compound; space group; system; theory; remark; result
Sn3TeS8; R-3m, rhombohedral; -; ML-HSE06; -; estimated E_g 1.0 eV
ordered ZrGe0.5Si0.5Se; P2_1/m, monoclinic; -; ML-r2SCAN; -; estimated E_g 0.0 eV
I4/mmm MoSi2(101) on C2/m HgCdO2(11-1); -; -; ML-r²SCAN+rVV10 with HSE06 band edges; this method failed a lab check; Schottky barrier to the conduction band 0.0 eV
BaB2S4; R-3c, rhombohedral; neutral vacant Ba site (Va_Ba), Ba-rich; ML-r²SCAN+rVV10; -; formation energy E_f 8.3 eV
LaAg2Al; Pnma; -; ML-PBEsol; -; shear modulus G 25 GPa
Hf20.1B15.8O64 glass; -; -; ML-r²SCAN+rVV10; a learned potential made the glass; Young's modulus E 108 GPa
(10-1)-oriented Li2Sr2HfSe5 surface; C2/m, monoclinic; -; ML-r2SCAN; -; E_vac − E_VBM 5.1 eV
titania; C2/m, monoclinic; Cr on the Ti site (Cr_Ti); ML-r²SCAN with HSE06 band edges; further charges may be stable; (0/-1) CTL above the VBM 2.4 eV
Ti11MnO4; P6_3/mmc, hexagonal; -; ML-r2SCAN; -; formation energy from the elements -1.5 eV per atom
CuGa2Si; P4/mmm; (212) surface; ML-r²SCAN+rVV10; -; vacuum work function 4.4 eV
C8H8Cl2CoSe4; I4122; -; ML-r²SCAN+rVV10 and HSE06; -; high-frequency dielectric constant 3.7
SrMnRuP2; I-4m2, tetragonal; -; ML-r2SCAN; -; plasma energy 2.7 eV